Ca₂RhRu₇ (space group P4mm, tetragonal) by ML-r²SCAN => imaginary part of the dielectric constant at a wavelength of 633 nm 33.6
ordered Sc₂Sn₀.₅Ge₀.₅ (space group P23, cubic) by ML-r²SCAN => imaginary part of the dielectric constant at a wavelength of 633 nm 18.8
Pd3AgMg8 (space group R3m) by ML-r²SCAN => imaginary part of the dielectric constant at a wavelength of 633 nm 9.2
Nb₈SiTa₆W (space group P3̄, trigonal) by ML-r²SCAN => imaginary part of the dielectric constant at a wavelength of 633 nm 21.1
Co₃Fe₃₂Ir₉Sr₉Y₃ (space group P2₁/m, monoclinic) by ML-r²SCAN => imaginary part of the dielectric constant at a wavelength of 633 nm 19.1
Cu₅Ni₂Pd (space group I4/mmm, tetragonal) by ML-r²SCAN => imaginary part of the dielectric constant at a wavelength of 633 nm 18.7
CFeSc₂Zn (space group P4/mmm, tetragonal) by ML-r²SCAN => imaginary part of the dielectric constant at a wavelength of 633 nm 15.7
LaNiMn3 (space group Cmcm) by ML-r²SCAN => imaginary part of the dielectric constant at a wavelength of 633 nm 20.5
Ba14Sr3Al28Ga10Cu22 (space group P-4m2) by ML-r²SCAN => imaginary part of the dielectric constant at a wavelength of 633 nm 17.8
PtSc₅SiTi₅V₁₂ (space group Immm, orthorhombic) by ML-r²SCAN => imaginary part of the dielectric constant at a wavelength of 633 nm 22.0
Au₆CaY₂ (space group P6/mmm, hexagonal) by ML-r²SCAN => imaginary part of the dielectric constant at a wavelength of 633 nm 10.0
Al₆Pt₅Ru (space group P6̄m2, hexagonal) by ML-r²SCAN => imaginary part of the dielectric constant at a wavelength of 633 nm 15.1